Surrogate-model predictions

With ML-predicted r2SCAN+rVV10, we obtain for Mg (0001) on top of Mo-ended SrMoO3 (001) (cubic perovskite type) (remark: this method has passed no lab check, and failed one on pairs that react) a work of separation of 1.5 J/m².
Calculations on ZrMo2 (111)/Ir (100) with ML-predicted r2SCAN+rVV10 yield a work of separation of 6.6 J/m².
With ML-predicted r2SCAN+rVV10, we obtain for Rh (111) on top of La2SiO5 (−101) (X1 oxyorthosilicate type) (remark: this method failed a lab check: a work of adhesion's change between two substrates) a work of separation of 1.4 J/m².
With ML-predicted r2SCAN+rVV10, we obtain for Ru (0001)/Nb3Si2 (110) a work of separation of 5 J/m².
With ML-predicted r2SCAN+rVV10, we obtain for Ag (001) on top of B2O3 (01−11) (trigonal boria type) (remark: this method failed a lab check: a work of adhesion's change between two substrates) a work of separation of 0.4 J/m².
Calculations on Rh(111) on YVO4(100) (zircon structure) with ML-predicted r2SCAN+rVV10 (remark: this method failed a lab check: a work of adhesion's change between two substrates) yield a work of separation of 1.1 J/m².
Calculations on Pm-3m HoHg(100) on Fm-3m LiF(100) with ML-predicted r2SCAN+rVV10 (remark: this method failed a lab check: work of separation) yield a work of separation of 0.6 J/m².
Calculations on Ba3SnO (100)/Rh2P (100) with ML-predicted r2SCAN+rVV10 yield a work of separation of 2.7 J/m².
Calculations on RbDyS2 (11-20)/RbF (100) with ML-predicted r2SCAN+rVV10 yield a work of separation of 0.5 J/m².
Calculations on I4/mcm TiSb2(101) on P-3m1 MgAl2C2(0001) with ML-predicted r2SCAN+rVV10 (remark: this method failed a lab check: work of separation) yield a work of separation of 1.1 J/m².
With ML-predicted r2SCAN+rVV10, we obtain for Pa (101)/SrO (100) (remark: this method failed a lab check: work of separation) a work of separation of 2 J/m².
With ML-predicted r2SCAN+rVV10, we obtain for Li (111)/Ba3As2O8 (0001) (remark: this method failed a lab check: work of separation) a work of separation of 0.7 J/m².
Calculations on P63mc CdSe(11-20) on P2/c GdTaO4(010) with ML-predicted r2SCAN+rVV10 yield a work of separation of 0.6 J/m².
Calculations on TiN (001) on top of TiSi-ended Ti5Si3 (10−11) (Mn5Si3 type) with ML-predicted r2SCAN+rVV10 (remark: this method has passed no lab check, and failed one on pairs that react) yield a work of separation of 1.8 J/m².
Calculations on P63/mmc MnSb(10-10) on C2/m Nb2Se(100) with ML-predicted r2SCAN+rVV10 yield a work of separation of 1.4 J/m².
Calculations on Pnma TiSi(110) on I4/mmm NbPd3(001) with ML-predicted r2SCAN+rVV10 yield a work of separation of 3.7 J/m².
With ML-predicted r2SCAN+rVV10, we obtain for Ti (0001) on top of SiO2 (110) (rutile structure) (remark: this method failed a lab check: a work of adhesion's change between two substrates) a work of separation of 2.5 J/m².
Calculations on BaZnF4 (010)/BiOI (001) with ML-predicted r2SCAN+rVV10 yield a work of separation of 0.2 J/m².
Calculations on YGa2 (11-20)/TiH2 (101) with ML-predicted r2SCAN+rVV10 yield a work of separation of 1.8 J/m².
With ML-predicted r2SCAN+rVV10, we obtain for YbSi2 (11-21)/Si (111) (remark: this method failed a lab check: work of separation) a work of separation of 2.3 J/m².
Calculations on TaC (100)/Ni (110) with ML-predicted r2SCAN+rVV10 yield a work of separation of 3.1 J/m².
Calculations on I4/mmm WSi2(001) on P63mc ZnO(0001)B with ML-predicted r2SCAN+rVV10 (remark: this method failed a lab check: work of separation) yield a work of separation of 2.5 J/m².
Calculations on MnPd (001)/Ti2C (100) with ML-predicted r2SCAN+rVV10 yield a work of separation of 3.3 J/m².
Calculations on Th (110)/YF3 (101) with ML-predicted r2SCAN+rVV10 (remark: this method failed a lab check: work of separation) yield a work of separation of 0.9 J/m².